Neural-network predictions for materials that may not exist:

We ran ML-HSE06 with spin–orbit coupling on Al0.875Ga0.125As0.9375P0.0625/Si0.46875Ge0.53125 on In0.375Al0.625P(001) (remark: this method failed a lab check) and found that its conduction band offset Ec(Si0.46875Ge0.53125) − Ec(Al0.875Ga0.125As0.9375P0.0625) is -0.1 eV.
When the cubic NaTl2CrF6(100) surface in Fm-3m, #225 is calculated with ML-r²SCAN, the ionisation energy is 5.5 eV.
We ran ML-r2SCAN+rVV10 with HSE06 band edges on tetragonal RbAlF4(001) on a hexagonal CaAgAs(10-10) substrate and found that its valence band offset Ev(RbAlF4) − Ev(CaAgAs) is -6.7 eV.
We ran ML-r2SCAN+rVV10 with HSE06 band edges on monolayer BiOBr/NbN(100) (remark: this method failed a lab check) and found that its n-type SBH is -0.8 eV.
When monolayer ZrSe2/Pt3Sn(111) is calculated with ML-r2SCAN+rVV10, the unrelaxed work of adhesion is 1.0 J/m2.
When tetragonal MgAu2AlGe2 in P-4m2, #115 is calculated with ML-r²SCAN, the estimated energy gap is 0.0 eV.
We ran ML-r²SCAN on IrSn on AlN(000-1) and found that its interfacial energy γ is 2.1 J/m2.
We ran ML-r²SCAN on cubic HfPt3 in Pm-3m, #221 and found that its mean linear CTE at room temperature is 8 10⁻⁶/K.
We ran ML-r²SCAN on cubic MgNbNi4 in F-43m, #216 and found that its G is 90 GPa.
When orthorhombic SrCu3Sb in Cmcm, #63 is calculated with ML-r2SCAN+rVV10, the ΔEf is -0.3 eV per atom.
We ran ML-r²SCAN on the (11-2) surface of Zn2Ge2AsP3 in C2 and found that its ionisation energy is 5.4 eV.
We ran ML-r²SCAN on a (11-22)-oriented surface of trigonal Y2O2(O2) in P3_121, #152 and found that its ionisation energy is 5.4 eV.
We ran ML-HSE06 on a substitutional oxygen impurity at the nitrogen site (O_{N}) in tetragonal Ba2ZnN2 in I4/mmm, #139 (remark: further charges may be stable) and found that its (+/0) CTL above the VBM is 1.3 eV.
We ran ML-r²SCAN on orthorhombic CdSnAsP in I2_12_12_1, #24 (T = 300 K) and found that its phonon thermal conductivity of the isotopically pure crystal is 11 W/m-K.
We ran ML-r2SCAN+rVV10 on rhombohedral SrLuNTe in R3m, #160 and found that its bulk elastic modulus is 76 GPa.
We ran ML-HSE06 on the tetragonal zirconium dioxide(100) surface (from the bulk band edges) and found that its ionisation energy is 7.0 eV.
When monoclinic WAs2Te2O10 in C2/c, #15 is calculated with ML-r2SCAN+rVV10, averaged at 300 K, the average hole effective mass is 2.6 m_e.
When a substitutional silicon impurity at the gallium site (Si_{Ga}) in cubic gallium arsenide in F-43m, #216 is calculated with ML-r2SCAN with HSE06 band edges (remark: further charges may be stable), the (+/0) CTL above the VBM is 1.4 eV.
We ran ML-HSE06 on a native cadmium interstitial (Cd_{i}) in monoclinic Cs4Cd3Te7 in Cm, #8 (remark: further charges may be stable) and found that its (+/0) CTL above the VBM is 0.9 eV.
When rhombohedral NaPb2InCl6 in R3, #146 is calculated with ML-r2SCAN+rVV10 (remark: without LO-TO splitting), the ω_max(Γ) is 227 cm^-1.
When a stack of two PbI4 monolayers is calculated with ML-r2SCAN+rVV10 (remark: this method failed a lab check), the interfacial work of separation is 0.21 J/m2.
We ran ML-r2SCAN+U on orthorhombic AgCrO4 in Pnma, #62 and found that its hole mass is 4 m_e.
We ran ML-r2SCAN+U on trigonal Ag7MnF12 in P-3, #147 (remark: without LO-TO splitting) and found that its ω_max(Γ) is 516 cm^-1.
When a substitutional lanthanum impurity at the bismuth site (La_{Bi}) in monoclinic Bi14O20(SeO4) in Cm, #8 is calculated with an ML model of the study of a defect (r2SCAN, against HSE06's band edges) (remark: further charges may be stable), the energy of formation of the defect with the Fermi energy at the gap centre, in the growth limit that favours it is 0.2 eV.